At the ML-r2SCAN+rVV10 level, Tl2GaSnSe6 in C2/c shows a cohesive energy per atom of 3.14 eV/atom.
According to ML-r2SCAN+rVV10, CH2BPTe in P3m1 has a cohesive energy per atom of 4.10 eV/atom.
At the ML-DFT (r2SCAN) level, ZnAl10O16 in R3m shows a cohesive energy per atom of 6.23 eV/atom.
At the ML-r2SCAN+rVV10 level, V10H11NO8Ca in P21 shows a cohesive energy per atom of 4.86 eV/atom.
At the ML-DFT (r2SCAN) level, GeWN2 in P-3m1 shows a cohesive energy per atom of 5.57 eV/atom.
According to ML-DFT (r2SCAN), Li2ZnB6S11 in C2/c has a cohesive energy per atom of 4.46 eV/atom.
At the ML-DFT (r2SCAN) level, Fe8Sn4Sb7P in P21212 shows a cohesive energy per atom of 3.51 eV/atom.
According to ML-DFT (r2SCAN), Rb3Cu2PtCl9 in P-3m1 has a cohesive energy per atom of 3.18 eV/atom.
According to ML-DFT (r2SCAN), K2BePt4O10 in P21/c has a cohesive energy per atom of 4.47 eV/atom.
At the ML-r2SCAN+rVV10 level, Cs10HfBe2Bi6 in C2/m shows a cohesive energy per atom of 2.42 eV/atom.
At the ML-r2SCAN+rVV10 level, Rb6PbF8 in R-3 shows a cohesive energy per atom of 3.84 eV/atom.
At the ML-r2SCAN+rVV10 level, CsAlW2O8 (cesium aluminum tungstate) in P-3m1 shows a cohesive energy per atom of 6.27 eV/atom.
At the ML-DFT (r2SCAN) level, Y2B3Ru in R-3m shows a cohesive energy per atom of 6.12 eV/atom.
At the ML-DFT (r2SCAN) level, Rh3Pt4Ga2 in C2/m shows a cohesive energy per atom of 5.37 eV/atom.
At the ML-DFT (r2SCAN) level, Sr2Zr2TaTi2CrIr2 in P4/mmm shows a cohesive energy per atom of 5.37 eV/atom.
According to ML-r2SCAN+rVV10, Zn5Ag5Sb in P3m1 has a cohesive energy per atom of 2.39 eV/atom.
According to ML-DFT (r2SCAN), DyTi5Sb2 in P-4m2 has a cohesive energy per atom of 4.58 eV/atom.
According to ML-r2SCAN+rVV10, Sc8Ga3Fe2Sn2Au in P21/m has a cohesive energy per atom of 4.53 eV/atom.
At the ML-DFT (r2SCAN) level, La3Mn2Co2Cu3Te10 in I-42d shows a cohesive energy per atom of 3.87 eV/atom.
At the ML-r2SCAN+rVV10 level, C15H17PBrN5 in P-1 shows a cohesive energy per atom of 4.81 eV/atom.
According to ML-DFT (r2SCAN), Mg3NbFeSn3 in Pm-3m has a cohesive energy per atom of 3.27 eV/atom.
According to ML-DFT (r2SCAN), Mg4MnSe5 in R3m has a cohesive energy per atom of 3.64 eV/atom.
At the ML-DFT (r2SCAN) level, Hf2NbIn in P4/mmm shows a cohesive energy per atom of 5.58 eV/atom.
According to ML-DFT (r2SCAN), Nb2VMn5B2 in P4/mbm has a cohesive energy per atom of 4.88 eV/atom.
According to ML-DFT (r2SCAN), La2Nb3As4 in P21/c has a cohesive energy per atom of 5.41 eV/atom.
According to ML-r2SCAN+rVV10, Zr4BBr6 in Pbam has a cohesive energy per atom of 5.00 eV/atom.
At the ML-DFT (r2SCAN) level, Sr2CuAuO4 in P4/mmm shows a cohesive energy per atom of 4.56 eV/atom.
According to ML-DFT (r2SCAN), La4FePd3 in P4/mmm has a cohesive energy per atom of 4.59 eV/atom.
According to ML-DFT (r2SCAN), Li3Y12Mg3N10 in P4mm has a cohesive energy per atom of 5.26 eV/atom.
According to ML-DFT (r2SCAN), Tl2KAsF6 in Fm-3m has a cohesive energy per atom of 3.57 eV/atom.
At the ML-DFT (r2SCAN) level, YNi4Zn in Cmme shows a cohesive energy per atom of 4.36 eV/atom.
According to ML-DFT (r2SCAN), LaIn2Ag3F12 in P-6 has a cohesive energy per atom of 4.21 eV/atom.